Estimated by a model fitted to DFT

tetragonal Ta5Ge3(110) on a rhombohedral GeTe(11-20) substrate; ML-r2SCAN+rVV10 (remark: this method failed a lab check: work of separation); work of separation (WoS): 2.3 J m-2
P6222 NbSi2(0001) on I4/mcm CuAl2(110); ML-r2SCAN+rVV10; work of separation (WoS): 3.29 J m-2
film of Mo(110) on WO2(111); ML-r2SCAN+rVV10 (remark: this method has passed no lab check, and failed one on pairs that react); interfacial cleavage energy: 2.61 J m-2
cubic V3Sn(110) on a SiO2(100) (P41212) substrate; ML-r2SCAN+rVV10 (remark: this method failed a lab check: work of separation); work of separation (WoS): 3.55 J m-2
3R-CuCrO2(01-12) on a tetragonal ZnSnAs2(110) substrate; ML-r2SCAN+rVV10; work of separation (WoS): 0.68 J m-2
B2 TbZn(110) on a tetragonal TiAlN2(001) [rock salt (100)] substrate; ML-r2SCAN+rVV10; work of separation (WoS): 2.27 J m-2
orthorhombic YSi(010) on a rhombohedral Th3N4(01-15) substrate; ML-r2SCAN+rVV10 (remark: this method failed a lab check: work of separation); work of separation (WoS): 1.26 J m-2
hexagonal Hf(0001) on a body-centered cubic Na(100) substrate; ML-r2SCAN+rVV10; work of separation (WoS): 1.16 J m-2
hexagonal Ti2AlC(0001) on a Cu3Au-type NbIr3(111) substrate; ML-r2SCAN+rVV10; work of separation (WoS): 5.43 J m-2
cubic MgAg(100) on a hexagonal Hf(0001) substrate; ML-r2SCAN+rVV10; work of separation (WoS): 2.78 J m-2
scheelite-type CaWO4(001) on a cubic Cs2SnCl6(100) substrate; ML-r2SCAN+rVV10; work of separation (WoS): 0.23 J m-2
body-centered cubic Na(100) on an orthorhombic PtGe(001) substrate; ML-r2SCAN+rVV10; work of separation (WoS): 1.52 J m-2
hexagonal Re(10-10) on a CuAu-I-type MnPt(001) substrate; ML-r2SCAN+rVV10; work of separation (WoS): 4.61 J m-2
monoclinic MoTe2(001) on a 4H SiC(10-10) substrate; ML-r2SCAN+rVV10 (remark: this method failed a lab check: work of separation); work of separation (WoS): 0.52 J m-2
orthorhombic NbB(111) on a hexagonal Zr(0001) substrate; ML-r2SCAN+rVV10; work of separation (WoS): 4.55 J m-2
P4/mcc TaTe4(110) on I4/mmm TiGa3(001); ML-r2SCAN+rVV10; work of separation (WoS): 1.15 J m-2
hexagonal C(0001) on a palmierite-type Ba3V2O8(0001) substrate; ML-r2SCAN+rVV10 (remark: this method failed a lab check: work of separation); work of separation (WoS): 0.3 J m-2
I41md NbAs(001) on Fm-3m Au(110); ML-r2SCAN+rVV10; work of separation (WoS): 3.4 J m-2
Pnma NiGe(011) on P-3m1 ZrTe2(0001); ML-r2SCAN+rVV10; work of separation (WoS): 0.55 J m-2
Cu3Au-type NbIr3(110) on a monoclinic Ti8Se3(001) substrate; ML-r2SCAN+rVV10; work of separation (WoS): 4.8 J m-2
tetragonal Sn(101) on a monoclinic NbAs2(001) substrate; ML-r2SCAN+rVV10; work of separation (WoS): 2.05 J m-2
tetragonal Nb4O5(100) on a trigonal CaZn2As2(10-11) substrate; ML-r2SCAN+rVV10 (remark: this method failed a lab check: work of separation); work of separation (WoS): 1.57 J m-2
trigonal Co2AlSi2(11-20) on an orthorhombic YBO3(100) substrate; ML-r2SCAN+rVV10 (remark: this method failed a lab check: work of separation); work of separation (WoS): 1.26 J m-2
trigonal Ti2O(01-11) on a C49 ZrSi2(010) substrate; ML-r2SCAN+rVV10; work of separation (WoS): 3.69 J m-2
Pnma ZrPtGe(100) on Fd-3m MgAl2O4(100); ML-r2SCAN+rVV10 (remark: this method failed a lab check: work of separation); work of separation (WoS): 2.71 J m-2
P63/mmc Hf(0001) on Fm-3m Co(100); ML-r2SCAN+rVV10; work of separation (WoS): 4.77 J m-2
cubic Mo3Si(110) on an orthorhombic ScAlN2(010) [wurtzite (10-10)] substrate; ML-r2SCAN+rVV10 (remark: this method failed a lab check: work of separation); work of separation (WoS): 3.02 J m-2
R-3m NaInSe2(01-12) on P-3m1 Pr2O2S(0001); ML-r2SCAN+rVV10; work of separation (WoS): 0.56 J m-2
hexagonal Zr3Al3C5(0001) on a high-temperature BaGeO3(001) substrate; ML-r2SCAN+rVV10 (remark: this method failed a lab check: work of separation); work of separation (WoS): 1.37 J m-2
Fd-3m ZrMo2(111) on F-43m GaP(110); ML-r2SCAN+rVV10 (remark: this method failed a lab check: work of separation); work of separation (WoS): 3.2 J m-2
P4/mmm MnIr(112) on I-42d CuGaS2(110); ML-r2SCAN+rVV10 (remark: this method failed a lab check: work of separation); work of separation (WoS): 2.22 J m-2
cubic Ni3Ge(100) on a hexagonal BaNiO3(11-20) substrate; ML-r2SCAN+rVV10 (remark: this method failed a lab check: work of separation); work of separation (WoS): 2.06 J m-2